These calculated values have been blurred a little, so none is exact

Within approximate DFT-HSE06, N on O's site next to a vacancy of O in HfO2 (Pca21) (remark: N_O–v_O(+5) may not be converged; a level of N_O–v_O may be missing) is found to have a (3+/5+) level relative to the valence band maximum of 1.39 eV.

Migration of the Cr interstitial in ordered ferroelectric HfZrO4 (3+ charge state, unpaired electrons: 3) was studied in approximate DFT-r2SCAN, where its E_mig along [1 0 0] equals 3.7 eV.

Within approximate DFT-HSE06, Hf at the Al position next to N at the O position in rhombohedral perovskite LaAlO3 is found to have an Eb for neutral pair from neutral constituents (positive = bound) of 3.44 eV.

Migration of the Si interstitial in tetragonal SrTiO3 (4+ charge state) was studied in approximate DFT-HSE06, where its barrier to long-range migration in three dimensions equals 1.62 eV.

Within approximate DFT-HSE06, Nb on W's site next to a vacancy of Se in 2H-WSe2 (P63/mmc) is found to have an Eb for Nb_W′ + V_Se^{×} → (Nb_W-V_Se)′ (positive = bound) of -0.13 eV.

La on Al's site next to a vacancy of Al in α-Al2O3 (R-3c) was studied in approximate DFT-HSE06 (remark: La_Al–v_Al can rearrange into a lower defect; v_Al can rearrange into a lower defect), where its Eb for La_Al^{×} + V_Al′ → (La_Al-V_Al)′ (positive = bound) equals 2.15 eV.

As on N's site next to C on N's site in wurtzite GaN (P63mc) was studied in approximate DFT-HSE06, where its (2+/3+) level relative to the valence band maximum equals 0.1 eV.

Within approximate DFT-HSE06, substitutional In next to a Si interstitial in Si-I is found to have an Eb for neutral pair from neutral constituents (positive = bound) of 1.43 eV.

Within approximate DFT-HSE06, Ti at the Hf position next to an O vacancy in zircon-type HfSiO4 is found to have an Eb for neutral pair from neutral constituents (positive = bound) of 0.43 eV.

A Ga-on-As antisite defect next to O at the As position in zinc-blende GaAs was studied in approximate DFT-HSE06, where its Eb for p-type limit, EF = Ev (positive = bound) equals 0.5 eV.

Within approximate DFT-HSE06, C at the N position next to C at the Si position in β-Si3N4 is found to have an Eb for C_N^{•} + C_Si^{×} → (C_N-C_Si)^{•} (positive = bound) of 1.18 eV.

Within approximate DFT-HSE06, Ga at the Si position next to a Si vacancy in 4H-SiC (No. 186) (remark: Ga_Si–v_Si(-4) may not be converged; Ga_Si–v_Si can rearrange into a lower defect; v_Si(-4) may not be converged; v_Si can rearrange into a lower defect) is found to have an Eb for n-type limit, EF = Ec (positive = bound) of -1.13 eV.

Within approximate DFT-HSE06, O on S's site next to P on S's site in 2H-MoS2 (P63/mmc) is found to have an Eb for O_S^{×} + P_S′ → (O_S-P_S)′ (positive = bound) of -0.03 eV.

Within approximate DFT-HSE06, P at the Ge position next to a Ge vacancy in quartz-type GeO2 (remark: the host may rearrange around P_Ge–v_Ge(+1); P_Ge–v_Ge can rearrange into a lower defect; v_Ge can rearrange into a lower defect) is found to have an Eb for EF = Ev + Eg/2 (positive = bound) of 1.15 eV.

Within approximate DFT-HSE06, Al on Ga's site next to a vacancy of Ga in beta-Ga2O3 (C2/m) (remark: Al_Ga–v_Ga can rearrange into a lower defect; v_Ga can rearrange into a lower defect) is found to have an Eb for neutral pair from neutral constituents (positive = bound) of 0.2 eV.

Migration of the Fe interstitial in wurtzite ZnO (2+ charge state, unpaired electrons: 4) was studied in approximate DFT-r2SCAN, where its barrier to migration along the (0 0 1) plane equals 0.22 eV.

Within approximate DFT-HSE06, substitutional As next to substitutional Be in C (No. 227) is found to have a (0/+) level relative to the valence band maximum of 1.89 eV.

Al at the La position next to Ge at the La position in A-La2O3 was studied in approximate DFT-HSE06, where its Eb for Al_La^{×} + Ge_La′′′ → (Al_La-Ge_La)′′′ (positive = bound) equals 0.55 eV.

B at the Si position next to Na at an interstitial site in α-quartz SiO2 was studied in approximate DFT-HSE06, where its Eb for B_Si^{×} + Na_i^{•} → (B_Si-Na_i)^{•} (positive = bound) equals 0.74 eV.

Al at the Zr position next to Ge at the Zr position in baddeleyite (ZrO2) was studied in approximate DFT-HSE06, where its Eb for neutral pair from neutral constituents (positive = bound) equals 0.45 eV.

As-vacancy-assisted migration of As-site N in zinc-blende AlAs (1+ charge state) was studied in approximate DFT-r2SCAN, where its barrier to long-range migration in three dimensions equals 3.53 eV.

Ni-vacancy-assisted migration of Ni-site Ag in fluorite-type NiSi2 was studied in approximate DFT-r2SCAN (remark: In r2SCAN the search met a form with two or more host atoms on other elements' sites, 3.2 eV under the path's top), where its barrier to long-range migration in three dimensions equals 4.02 eV.

Within approximate DFT-HSE06, Si at the Al position next to an Al vacancy in 2H-AlN (remark: v_Al can rearrange into a lower defect) is found to have an Eb for Si_Al^{•} + V_Al′ → (Si_Al-V_Al)^{×} (positive = bound) of 0.88 eV.

Within approximate DFT-HSE06, N on P's site next to Zn on In's site in zinc-blende InP (F-43m) is found to have an Eb for neutral pair from neutral constituents (positive = bound) of 0.09 eV.